Dy0.19Se0.26S0.55 glass was studied in an ML model of a learned potential, where its density ρ equals 3.83 g/cm3.
Ge0.39Si0.19As0.42 glass was studied in an ML model of a learned potential, where its density ρ equals 4.49 g/cm3.
Ti0.34Al0.31La0.28Si0.07O1.7 glass was studied in an ML model of a learned potential, where its density ρ equals 4.51 g/cm3.
amorphous Si67Gd24Ti9 oxide was studied in an ML model of a learned potential, where its density ρ equals 3.17 g/cm3.
Within an ML model of a learned potential, amorphous Ge10Ga8Te36S46 is found to have a density ρ of 4.08 g/cm3.
Within an ML model of a learned potential, Al0.71Y0.23La0.06O1.5 glass is found to have a density ρ of 3.79 g/cm3.
Within an ML model of a learned potential, amorphous Ti45Si28Sc27 oxide is found to have a density ρ of 3.52 g/cm3.
Sb0.31Se0.69 glass was studied in an ML model of a learned potential, where its density ρ equals 5.13 g/cm3.